# Predictions of a model fitted to DFT for materials that may not exist

Within ML-HSE06+SOC, the GaP0.625Sb0.375/In0.5625Al0.4375P interface grown on ZnSe0.8125Te0.1875(110) (remark: this method failed a lab check) is found to have a valence-band edge of the first layer above that of the second layer of 0.92 eV.